Output of a DFT surrogate:

Compound & Functional & Remark & CBO (second layer − the first layer) [eV] \\
\hline
SrZr0.5Hf0.5O3/KNbO3 on SrTiO3(001) & an ML model of a dielectric-dependent hybrid with spin–orbit coupling & this method failed a lab check & -2.87 \\